Predictions of a model fitted to DFT for possibly hypothetical materials (not simulated directly).

| Crystal | Space group | Case | Functional | Remark | Result |
|---|---|---|---|---|---|
| SrTc₂ | P6₃/mmc, #194 | - | ML-GGA-PBEsol | - | resistivity at 300 K 54 μΩ cm |
| Sr₂SnSbAs | P2₁/m, #11 | - | ML-r²SCAN+rVV10 | - | energy of formation -0.9 eV per atom |
| MgGa2TeO6 | P-421m | at 300 K | ML-r²SCAN | - | isotopically pure lattice thermal conductivity 5 W/(m K) |
| BeB₂O₄(101̄) surface | P2₁/m, #11 | - | ML-r²SCAN | - | surface energy 0.8 J/m² |
| fcc Au(111)/trigonal TiS₂(0001) | - | - | ML-r²SCAN+rVV10 with HSE06 band edges | this method failed a lab check | electron barrier 0.2 eV |
| interface between RuAl(110) and Ta₂O₅(111) | - | - | ML-r²SCAN+rVV10 with HSE06 band edges | - | electron barrier 1.1 eV |
| MoTeO₂F₆(201̄) surface | Cm, #8 | - | ML-r²SCAN | - | surface energy 0.1 J/m² |
| junction between La₀.₅Y₀.₅Sc₀.₇₅Lu₀.₂₅O₃ and PbZrO₃ grown on LaScO₃(001) | - | - | an ML model of a dielectric-dependent hybrid + spin-orbit coupling | this method failed a lab check | hole barrier from the first layer into the second -0.6 eV |